# Estimates from a network trained on simulations for possibly hypothetical materials (not first-principles results)

1. Ca₉W₃Au₈ [P4₂/mnm]: ML-r2SCAN Im ε_inter at ħω = 1 eV 36.1
2. Cu7Te2Se2 [C2/m]: ML-r2SCAN Im ε_inter at ħω = 5 eV 8.5